formula	space group	functional	universal anisotropy index A^U
Pt$_{2}$Ti$_{3}$	P4/mbm	ML-DFT-r2SCAN	0.41
PtZn2Ga	C2/m	ML-DFT-r2SCAN	1.28
KBe2F5	P4132	ML-DFT-r2SCAN	0.60
CrGe$_{4}$	Pmma	ML-DFT-r2SCAN	0.47
Co$_{11}$Ga$_{5}$Ru$_{4}$	R-3m	ML-DFT-r2SCAN	0.98
Mo$_{9}$Os$_{5}$Pt$_{6}$Sm$_{20}$	P-43m	ML-DFT-r2SCAN	0.095
BiO$_{6}$Y$_{3}$	P2/c	ML-r2SCAN+U	0.52
C2H6OIBr	P2_1/m	ML-r2SCAN+rVV10	2.03
GaRh$_{9}$Sr$_{2}$	Cmmm	ML-DFT-r2SCAN	0.238
Sc4PtAl	I422	ML-DFT-r2SCAN	2.9
CaLa$_{2}$O$_{8}$Sb$_{2}$	P-1	ML-DFT-r2SCAN	0.65
La3PdIn3Si2	P-62m	ML-DFT-r2SCAN	0.90
Ti3VN3	Cm	ML-DFT-r2SCAN	0.119
CaNb$_{3}$O$_{12}$PrTa$_{3}$	P6$_{3}$/mcm	ML-DFT-r2SCAN	0.40
GaLa$_{2}$Sn	Amm2	ML-DFT-r2SCAN	0.51
Co$_{3}$Ge$_{5}$Pr$_{2}$	Ibam	ML-DFT-r2SCAN	0.32
CdP$_{10}$Sr$_{10}$	P-6m2	ML-r2SCAN+rVV10	0.079
Cs$_{3}$CuF$_{8}$H$_{2}$	P2$_{1}$2$_{1}$2$_{1}$	ML-r2SCAN+rVV10	0.32
Ag$_{2}$La$_{2}$SiZn	P3m1	ML-DFT-r2SCAN	0.50
Ce$_{2}$Co$_{15}$Ga$_{2}$	R-3m	ML-DFT-r2SCAN	1.03
AuNi$_{5}$Zn$_{6}$	Cmmm	ML-DFT-r2SCAN	1.88
Co$_{2}$Mo$_{3}$W$_{4}$	P-3m1	ML-DFT-r2SCAN	0.176
CaNiGe	I4/mmm	ML-DFT-r2SCAN	0.60
GaF2	Pnna	ML-r2SCAN+rVV10	1.29
As$_{2}$Ba$_{5}$O$_{24}$Sn$_{3}$Te$_{3}$	P312	ML-DFT-r2SCAN	0.84
Ag$_{2}$AlCoCr$_{3}$	P3m1	ML-DFT-r2SCAN	0.68
PtRhScZn	I-4m2	ML-DFT-r2SCAN	0.79
AgCu$_{5}$	P-1	ML-DFT-r2SCAN	1.86
MoO$_{8}$Sb$_{2}$	C2/m	ML-DFT-r2SCAN	1.96
In$_{2}$PdPt$_{3}$Zn$_{3}$Zr$_{8}$	P-3m1	ML-DFT-r2SCAN	1.67
B$_{4}$Si$_{2}$Sr$_{3}$Zn$_{3}$	P-1	ML-DFT-r2SCAN	0.99
Bi$_{2}$CoO$_{6}$Sc	P-1	ML-r2SCAN+U	0.89